Crystal & Space group & Theory & Hole polaron binding energy [meV] \\
\hline
GaTaO4 & Pnc2 & ML-DFT-r2SCAN & 328 \\